| Crystal | Space group | Theory | Static dielectric constant |
|---|---|---|---|
| titanium ruthenium selenide (Ti3Ru2Se8) | R3m | ML-r2SCAN+rVV10 | 34 |